| compound | symmetry | method | estimated band gap [eV] |
|---|---|---|---|
| ordered Rb2Te0.5S2.5 | P-1, No. 2 | ML-HSE06 | 2.33 |
| RaMnSbF | P31m, No. 157 | ML-HSE06 | 1.68 |